At the ML-RPBE level, a (100) slab of NiY₂SiO₆ (Pna2₁) shows a H adsorption energy (RPBE) of -0.22 eV.